Estimated by a model fitted to DFT

According to surrogate r2SCAN+rVV10, the Ti(0001)/LaAlO₃(10−14) interface (remark: this method failed a lab check: a work of adhesion's change between two substrates) has a work of separation of 2.56 J/m².
According to surrogate r2SCAN+rVV10, tetragonal Zr₃Si(100) covered by oP₁₀-CrB₄(101) has a work of separation of 3.96 J/m².
According to surrogate r2SCAN+rVV10, tetragonal Ir₃Si(001) covered by hexagonal Nb₃Te₄(10-10) has a work of separation of 2.35 J/m².
At the surrogate r2SCAN+rVV10 level, rhombohedral RbHoSe₂(0001) covered by B2 HoHg(100) (remark: this method failed a lab check: work of separation) shows a work of separation of 0.33 J/m².
At the surrogate r2SCAN+rVV10 level, P63/mmc NiSb(0001) on P63/mcm Hf5Si3(0001) shows a work of separation of 4.1 J/m².
At the surrogate r2SCAN+rVV10 level, Pm-3m TiIr3(110) on P42/mnm SnO2(100) (remark: this method failed a lab check: work of separation) shows a work of separation of 2.62 J/m².
At the surrogate r2SCAN+rVV10 level, Fm-3m Al(111) on C2/m SrBi2O4(100) (remark: this method failed a lab check: work of separation) shows a work of separation of 0.53 J/m².
At the surrogate r2SCAN+rVV10 level, Pb(001) on HfGeO4(001) (scheelite structure) (remark: this method failed a lab check: a work of adhesion's change between two substrates) shows a work of separation of 0.44 J/m².